# Properties predicted by machine learning for possibly hypothetical materials

We ran ML-r²SCAN on Sr3CaFeC8 (space group #9) and found that its hole effective mass is 4 m_0.